We used a machine-learned model to estimate what the named method would give for every value below; these are not calculations or measurements. Some random noise has been added.

Here the binding energy (neutral pair relative to its separate neutral parts, positive if bound) for a pair of adjacent defects in SiGe, ordered as zinc blende (the real alloy is random) comprising one Hf atom in place of a host Si atom and a vacancy left by a missing Ge atom is given by ML-estimated HSE06 as 2.70 eV.
ML-estimated HSE06 predicts the neutral binding energy (referenced to the two isolated neutral defects, positive if pairing is favoured) for substitutional Co on the Sn site paired with Zr substituting for Sn at nearest-neighbour distance in SnO (P4/nmm) to be 0.30 eV.
In the case of an interstitial Mn atom next to As occupying one O site in Al2O3 (C2/m), the pair binding energy (energy of the isolated neutral defects minus that of the neutral pair) from ML-estimated HSE06 is 4.5 eV.
Property: relaxed adhesion energy (work per area to split the interface, minimized over which surface keeps the impurity); system: the Sn(100)/SiO2(111) (α-cristobalite structure) interface with Zr at a dose of 1.2e15 cm^-2 (remark: this method failed a lab check: a work of adhesion's change between two substrates); ML-estimated r2SCAN+rVV10 value: 2.10 J/m2.
As for a complex of one F atom in place of a host S atom and Cr on the W sublattice at nearest-neighbour separation in bulk 2H-WS2 (remark: all defects neutral), the pair binding energy with ML-estimated HSE06 comes out at 1.0 eV.
Result for La2O3 (P-3m1) containing the P-on-O substitution and interstitial S as nearest neighbours, ML-estimated HSE06 level, binding energy (cost of moving the two defects far apart, all species neutral): 0.9 eV.
